Machine-learning estimates, not calculations

{"formula": "R-3m CuGaO2(01-12) on F-43m CdTe(110)", "xc": "ML-estimated r2SCAN+rVV10", "work of separation [J/m²]": 0.4}
{"formula": "Au(111) on a CaWO4(001) substrate", "xc": "ML-estimated r2SCAN+rVV10", "remark": "this method failed a lab check: a work of adhesion's change between two substrates", "work of separation [J/m²]": 0.43}
{"formula": "film of ThGe(100) on ZnF2(100)", "xc": "ML-estimated r2SCAN+rVV10", "remark": "this method failed a lab check: work of separation", "work of separation [J/m²]": 1.44}
{"formula": "film of cubic GaN(111)B on LiO(0001)", "xc": "ML-estimated r2SCAN+rVV10", "work of separation [J/m²]": 2.24}
{"formula": "R-3m SrZrN2(10-14) on Pnma SrGd2O4(001)", "xc": "ML-estimated r2SCAN+rVV10", "work of separation [J/m²]": 1.15}
{"formula": "film of SrNbO3(101) on LiAlSi(100)", "xc": "ML-estimated r2SCAN+rVV10", "remark": "this method failed a lab check: work of separation", "work of separation [J/m²]": 2.22}
{"formula": "film of HoTl(110) on NaMgF3(010)", "xc": "ML-estimated r2SCAN+rVV10", "remark": "this method failed a lab check: work of separation", "work of separation [J/m²]": 0.9}
{"formula": "film of Gd2BiO2(001) on LaPd3(100)", "xc": "ML-estimated r2SCAN+rVV10", "work of separation [J/m²]": 3.23}
{"formula": "P63mc ZnO(10-10) on I41/amd NbBO4(100)", "xc": "ML-estimated r2SCAN+rVV10", "work of separation [J/m²]": 0.98}
{"formula": "film of Re(10-10) on LaCuO2(11-20)", "xc": "ML-estimated r2SCAN+rVV10", "remark": "this method failed a lab check: work of separation", "work of separation [J/m²]": 1.54}
{"formula": "P212121 BeO2H2(001) on R-3m RbSmSe2(10-14)", "xc": "ML-estimated r2SCAN+rVV10", "work of separation [J/m²]": 0.71}
{"formula": "film of Ca4P2O(110) on TiO2(110) (P4_2/mnm)", "xc": "ML-estimated r2SCAN+rVV10", "work of separation [J/m²]": 0.86}
{"formula": "film of Mo(111) on Hf(10-11)", "xc": "ML-estimated r2SCAN+rVV10", "work of separation [J/m²]": 4.31}
{"formula": "P63/mmc Ru(10-10) on Pnma NaMgF3(010)", "xc": "ML-estimated r2SCAN+rVV10", "remark": "this method failed a lab check: work of separation", "work of separation [J/m²]": 0.71}
{"formula": "film of Th(100) on HoTl(100)", "xc": "ML-estimated r2SCAN+rVV10", "work of separation [J/m²]": 2.35}
{"formula": "Fm-3m Ir(111) on Cmcm ScSi(010)", "xc": "ML-estimated r2SCAN+rVV10", "work of separation [J/m²]": 4.03}
{"formula": "film of TaAs2(20-1) on TiTc(100)", "xc": "ML-estimated r2SCAN+rVV10", "work of separation [J/m²]": 3.8}
{"formula": "film of IrF3(01-12) on AlGaN2(010) [wurtzite (10-10)]", "xc": "ML-estimated r2SCAN+rVV10", "work of separation [J/m²]": 1.57}
{"formula": "film of Hf5Te4(110) on Sb2Te(0001)", "xc": "ML-estimated r2SCAN+rVV10", "work of separation [J/m²]": 0.58}
{"formula": "film of HfC(100) on Pt2Si3(0001)", "xc": "ML-estimated r2SCAN+rVV10", "work of separation [J/m²]": 2.9}
{"formula": "film of CoGa(111) on Ti2Se(100)", "xc": "ML-estimated r2SCAN+rVV10", "work of separation [J/m²]": 3.92}
{"formula": "film of PtGe2(010) on YAg(110)", "xc": "ML-estimated r2SCAN+rVV10", "work of separation [J/m²]": 2.47}
{"formula": "film of Ba2HfS4(001) on InSb(110)", "xc": "ML-estimated r2SCAN+rVV10", "work of separation [J/m²]": 0.35}
{"formula": "Cu(111) on a B-terminated MoB2(0001) substrate", "xc": "ML-estimated r2SCAN+rVV10", "remark": "this method has passed no lab check, and failed one on pairs that react", "work of separation [J/m²]": 3.25}